MgGa2S4 (P4122) was studied in ML-DFT-r2SCAN, where its electronic polarisability equals 20.1 Å³ per formula unit. SrNa2TiS4 (Pc) was studied in ML-DFT-r2SCAN, where its electronic polarisability equals 24.4 Å³ per formula unit. Within ML-DFT-HSE06, Zr3MnTl2N3O15 (P4/mnc, no. 128) is found to have an electronic polarisability of 37.2 Å³ per formula unit. Within ML-r2SCAN and r2SCAN+rVV10, Al4Zn2TeS7 (I4/mcm) is found to have an electronic polarisability of 42.2 Å³ per formula unit. Within ML-DFT-r2SCAN, LaAcAl2O6 (Fm-3m, no. 225) is found to have an electronic polarisability of 13.7 Å³ per formula unit. Cu2CaF6 (Pnnm, no. 58) was studied in ML-DFT-HSE06, where its electronic polarisability equals 8.3 Å³ per formula unit. Na4Sr2SiP4 (Cc) was studied in ML-DFT-r2SCAN, where its electronic polarisability equals 38.9 Å³ per formula unit. Within ML-DFT-HSE06, GdYH2O2 (P4/nmm, no. 129) is found to have an electronic polarisability of 8.9 Å³ per formula unit. BaSr2C8O11 (P2_1/m, no. 11) was studied in ML-DFT-r2SCAN, where its electronic polarisability equals 27.4 Å³ per formula unit. Ra2Ti6Mn3W3O25 (C2/m, no. 12) was studied in ML-r2SCAN+U and HSE06, where its electronic polarisability equals 62.1 Å³ per formula unit. Within ML-DFT-HSE06, SrAg2TiSe4 (I222) is found to have an electronic polarisability of 33.8 Å³ per formula unit. Within ML-r2SCAN and HSE06, VCuAgPdF12 (P312, no. 149) is found to have an electronic polarisability of 23.4 Å³ per formula unit. Within ML-DFT-r2SCAN, CsNa(NH2)2 (P6_222, no. 180) is found to have an electronic polarisability of 9.7 Å³ per formula unit. Within ML-DFT-r2SCAN, Ba3AlCl3F6 (P6_3/m, no. 176) is found to have an electronic polarisability of 21.1 Å³ per formula unit. Within ML-DFT-HSE06, Cs2Cd3S4 (Ibam) is found to have an electronic polarisability of 33.2 Å³ per formula unit. Within ML-DFT-r2SCAN, SrGe(AlO3)2 (R-3) is found to have an electronic polarisability of 11.6 Å³ per formula unit. Within ML-DFT-HSE06, NbVO4 (P2/c, no. 13) is found to have an electronic polarisability of 9.2 Å³ per formula unit. SrV2O6 (C222) was studied in ML-DFT-r2SCAN, where its electronic polarisability equals 14.5 Å³ per formula unit. Within ML-DFT-r2SCAN, RbNa2GaO3 (C2/m, no. 12) is found to have an electronic polarisability of 9.9 Å³ per formula unit. Within ML-r2SCAN+U and HSE06, Ni3ZrO5 (P2_1/c, no. 14) is found to have an electronic polarisability of 12.2 Å³ per formula unit. Al2(CN2)3 (R-3c, no. 167) was studied in ML-DFT-HSE06, where its electronic polarisability equals 13.1 Å³ per formula unit. SrAg2GeTeS3 (P1, no. 1) was studied in ML-DFT-r2SCAN, where its electronic polarisability equals 31.3 Å³ per formula unit. Ca2NbN3 (C2/c, no. 15) was studied in ML-DFT-r2SCAN, where its electronic polarisability equals 13.5 Å³ per formula unit. Within ML-DFT-HSE06, SrAg2P4S12 (P4/nbm, no. 125) is found to have an electronic polarisability of 60.3 Å³ per formula unit. Within ML-DFT-HSE06, AlNb3(PO4)6 (P2_1, no. 4) is found to have an electronic polarisability of 43.6 Å³ per formula unit. Within ML-DFT-r2SCAN, BaInAlO4 (C2, no. 5) is found to have an electronic polarisability of 11.5 Å³ per formula unit. Zn4MnS5 (Cm) was studied in ML-r2SCAN and PBEsol+U, where its electronic polarisability equals 29.9 Å³ per formula unit. 6H-Ba4Ta2O9 (P6_3/m, no. 176) was studied in ML-DFT-r2SCAN, where its electronic polarisability equals 29.5 Å³ per formula unit. Within ML-DFT-HSE06, MnSb(SeO4)2 (P2_1/m, no. 11) is found to have an electronic polarisability of 19.1 Å³ per formula unit. K2Mn2Cu3PbF18 (Pc, no. 7) was studied in ML-DFT-HSE06, where its electronic polarisability equals 27.1 Å³ per formula unit. Within ML-r2SCAN+U and HSE06, LiFePtSe4 (Pc, no. 7) is found to have an electronic polarisability of 27.1 Å³ per formula unit. Within ML-r2SCAN+U+rVV10 and PBEsol+U, W6BiCl17 (C2, no. 5) is found to have an electronic polarisability of 78 Å³ per formula unit.